Mn3Ti2CeTe12 [P-3m1, no. 164] | ML-r²SCAN+rVV10 | estimated band gap with spin-orbit coupling: 0.0 eV
RaMgF4 [Cmc21] | ML-r²SCAN shifted to the HSE06 gap | refractive index at long wavelengths: 1.50
SnCo3Fe3Ge2 [F-43m, no. 216] | ML-r²SCAN | Poisson ratio: 0.33
Mg3CdSe4 [Pmn21] | ML-r²SCAN and r²SCAN+rVV10 | ionic permittivity: 2.6
La2RuPN [P4/nmm] | ML-r²SCAN | volume: 20 Å³ per atom
Zr3MnBe12Ru8 [P-3m1], neutral Ru vacancy | ML-r²SCAN+rVV10 | change of the net moment by a vacancy: 0.03 μB
NiBa2N2 [P4/nmm, no. 129] | ML-r²SCAN | elastic constant (C11): 103 GPa
ZnCa2Zr [P4/mmm, no. 123] | ML-r²SCAN | width of hyperbolic range: 0.00 eV
La6Co9SbPdAu [R-3] | ML-r²SCAN+rVV10 | cohesive energy with spin-orbit coupling: 4.7 eV/atom
Co4CrS8 [C2/m] | ML-r²SCAN | states at the Fermi level: 0.40 per eV per atom
Al3LuO6 [P2_12_12_1, no. 19] | ML-r²SCAN with spin–orbit coupling | r2SCAN gap with the coupling: 5.8 eV
Zr6CoTi [P4/mmm, no. 123] | ML-r²SCAN | reflectance (633 nm): 61 %
GaIn4Au [I4_1/amd, no. 141] | ML-r²SCAN | formation energy with spin-orbit coupling: -0.1 eV/atom
Pt2AgF11 [I4/mcm, no. 140] | ML-r²SCAN | hydrostatic bulk modulus: 41 GPa
Pd3Rh2 [R-3m, no. 166] | ML-r²SCAN | interband ε2 (5 eV): 4.1
Mo3WSe3S9 [P-1] | ML-r²SCAN with spin–orbit coupling | valence spin splitting: 0.0 meV
C2H8Br4O4Te [P-1, no. 2] | ML-r²SCAN+rVV10 | cohesive energy: 3.5 eV/atom
Sr23Y6Sb [Fm-3m, no. 225] | ML-r²SCAN | density: 3.1 g/cm³
AlRh5Mg2 [Pbam, no. 55] | ML-r²SCAN | rms Fermi velocity: 3.0 ×10⁵ m/s
Co(0001)–scheelite-structured CaMoO4(001) interface | ML-r²SCAN+rVV10 (remark: this method failed a lab check) | contact angle: 131 degrees
Dy4Lu2Ge2Ru4O21 [P2_13, no. 198] | ML-r²SCAN (remark: 4f levels left out) | estimated least direct gap: 0.6 eV
LaPdInSe3 [P2_1/m, no. 11] | ML-r²SCAN+rVV10 | volume: 25 Å³ per atom
Bi7Sb3O18 [P4_12_12, no. 92] | ML-DD-r²SCANH with spin-orbit coupling | excess of the least direct gap over the band gap by DD-r2SCANH: 0.04 eV
Ba9Co3Ni2MoSe12O41 [P1] | ML-r²SCAN+U | Debye temperature: 279 K